1. orthorhombic Nb<sub>2</sub>LaCsO<sub>7</sub> [Pmc2<sub>1</sub>, #26]: ML-DFT-r2SCAN (remark: without LO-TO splitting) highest phonon wavenumber at q = 0 (without LO–TO splitting) 911 1/cm
2. orthorhombic BiMn<sub>2</sub>Sb [Pmmn, #59]: ML-r²SCAN+rVV10 compression modulus 55 GPa